Formula & Symmetry & Case & Theory & Remark & Result \\
\hline
Al0.75Ga0.25As/GaAs heterojunction on a (110) ZnSe0.9375Te0.0625 substrate & - & - & ML-HSE06+SOC & this method failed a lab check & electron barrier from the first layer into the second -0.29 eV \\
I4/m Zr5Te4(100) on Fm-3m CeO2(110) & - & - & ML-r²SCAN+rVV10 with HSE06 band edges & this method failed a lab check & electron barrier 0.69 eV \\
Ccce AuSn4(010) on Im-3m Nb(110) & - & - & ML-r²SCAN+rVV10 & this method failed a lab check & work of separation 2.67 J/m² \\
In0.3125Al0.625Ga0.0625Sb/In0.4375Ga0.5625Sb heterojunction on a (001) InAs substrate & - & - & ML-HSE06+SOC & this method failed a lab check & electron barrier from the first layer into the second -0.53 eV \\
Pnma Ni2Si (100) on Fm-3m KCl (100) & - & - & ML-r²SCAN+rVV10 with HSE06 band edges & this method failed a lab check & electron barrier 2.29 eV \\
(110)-oriented InSi4P surface & C2 & - & ML-r²SCAN+rVV10 & - & ionization energy 4.93 eV \\
BaAuTiSbF6 & F-43m & - & ML-HSE06 & - & electronic permittivity 5.07 \\
MgAl2SiN4 & I-42m & Cu at the N position (Cu_N), defect formation energy minimized over growth conditions & ML-r²SCAN with HSE06 band edges & further charges may be stable & formation energy with Fermi level in mid gap 4.63 eV \\
SrCaYTaO6 & P-1 & - & ML-r2SCAN & without LO-TO splitting & highest zone-center phonon frequency 802 cm-1 \\
Zn11Co6Sb33Rh2 & P4/n & - & ML-r2SCAN & - & phonon-limited resistivity at 300 K 83 μΩ cm \\
(10-1)-oriented BaMgNiF7 surface & P21/c & - & ML-r²SCAN+U+rVV10 & - & surface energy 0.68 J/m2 \\
WGe2 on Cd2SeTe(001) & - & - & ML-r2SCAN & - & interface energy 1.33 J/m² \\